Machine-learning estimates, not calculations

cuprite Cu2O [Pn-3m], interstitial Br (Br(i)) diffusion, singly positive / ML-DFT-r2SCAN / migration barrier: 0.35 eV
BN [F-43m], Cd migration by the vacancy mechanism, zinc-blende, on B's site, paired with a vacancy of B, charge -4 / estimated DFT-HSE06 / migration barrier: 3.33 eV
hcp Co [P63/mmc], Co-vacancy-assisted migration of Co-site H / ML-estimated DFT-r2SCAN / migration barrier: 0.62 eV
Cu [Fm-3m], H migration by the vacancy mechanism, fcc, on Cu's site, paired with a vacancy of Cu / surrogate DFT-r2SCAN / migration barrier: 0.63 eV
polar orthorhombic HfO2 [Pca21], Hf-vacancy-assisted migration of Hf-site Be, net charge -6 / ML-DFT-r2SCAN / migration barrier: 1.82 eV
zinc-blende ZnTe [F-43m], Te-vacancy-assisted migration of Te-site F, triply positive / estimated DFT-r2SCAN / migration barrier: 1.45 eV
hexagonal La2O3 [P-3m1], interstitial Cu (Cu(i)) diffusion, singly negative / ML-DFT-r2SCAN / migration barrier: 0.79 eV
zinc-blende InP [F-43m], P-vacancy-assisted migration of P-site I, singly negative / ML-DFT-HSE06 / migration barrier: 2.56 eV